Values estimated by a neural network for real and hypothetical materials (not calculations)

crystal & symmetry & case & functional & remark & result \\
\hline
NiW/silica interface & - & - & ML-r2SCAN meta-GGA & a learned potential made the glass; this method failed a lab check & effective metal work function 4.30 eV \\
orthorhombic Fe$_6$CoGa & Pmm2, #25 & (1 0 1) surface plane & ML-r2SCAN meta-GGA & - & work function Φ 4.21 eV \\